A fitted model's guesses for materials that may not exist:

Q: What does ML-r2SCAN meta-GGA give for a tetragonal Ca2Mg4In7Sn11(210) slab (#132)?
A: The specific surface energy is 0.4 J/m².

Task: estimate the ML-r2SCAN meta-GGA result for an orthorhombic MgFeB4(151) slab (#65).
Answer: specific surface energy 2.3 J/m²

Task: estimate the ML-r²SCAN+rVV10 result for a tetragonal AuP3(100) slab (#122).
Answer: specific surface energy 0.6 J/m²

Task: estimate the ML-r2SCAN meta-GGA result for the (0001) surface of Ta3MoCr8 (P3m1).
Answer: specific surface energy 3.4 J/m²